Values estimated by a neural network for real and hypothetical materials:

Within ML-r2SCAN, TaSr₄O₆ (space group P2₁) is found to have a formation energy of -3.04 eV/atom.
Within ML-r²SCAN with HSE06 band edges, the CaSi/AlGaSb₂(110) interface (remark: this method failed a lab check) is found to have an electron barrier of 0.29 eV.
Al₂AgLi₂ (space group R3̄m) was studied in ML-r2SCAN, where its shear modulus equals 44.1 GPa.
Cd₃AlMg₃F₁₅ (space group P2₁/c) was studied in ML-r²SCAN and HSE06, where its static dielectric constant equals 6.9.
Within ML-r2SCAN, non-crystalline Se₀.₅₃As₀.₂₄Sb₀.₂₃ (remark: a learned potential made the glass) is found to have a static dielectric constant of 19.0.
the interface between Cd(0001) and olivine-type BeAl₂O₄(100) was studied in ML-r²SCAN+rVV10 with HSE06 band edges, where its electron barrier equals 4.58 eV.
a (100)-oriented CuSc surface (space group Pnma) was studied in ML-r2SCAN, where its work function equals 2.92 eV.
Within ML-r2SCAN, Pd₃Ni₂Ga₅S₁₀ (space group Pc) is found to have a phonon-limited resistivity at 300 K of 112 μΩ cm.
ZrO₂ with a crystalline MoPd metal gate was studied in ML-r2SCAN (remark: a learned potential made the glass), where its unrelaxed work of separation equals 2.40 J/m².
the In₀.₃₇₅Ga₀.₆₂₅As₀.₈₇₅Sb₀.₁₂₅–In₀.₁₂₅Ga₀.₈₇₅As heterointerface grown on InP(001) was studied in ML-HSE06 + spin-orbit coupling (remark: this method failed a lab check), where its electron barrier from the first layer into the second equals 0.09 eV.
Ca in Cu at 850 K was studied in ML-r2SCAN, where its free energy of segregation to grain boundaries equals -1.33 eV.
Ca on Ba's site in BaAu2O4 (space group I41/a) was studied in ML-DD-RSH-CAM (remark: further charges may be stable), where its transition level above valence band (+1/0) equals 0.47 eV.
TiCa₂F₈ (space group C2/m) was studied in ML-r2SCAN, where its mean electron effective mass equals 19.0 m_e.
non-crystalline Nb₀.₈₆Zr₀.₁₄O₂.₄₃ was studied in ML-r2SCAN (remark: a learned potential made the glass), where its static dielectric constant equals 23.7.
Sn₁₂H₁₈N₄Se₂ (space group C2/c) was studied in ML-HSE06, where its estimated band gap equals 1.41 eV.
rock-salt MgO(100) covered by orthorhombic SnS(100), fit 2 was studied in ML-r²SCAN+rVV10 with HSE06 band edges, where its valence offset (film less substrate) equals 1.80 eV.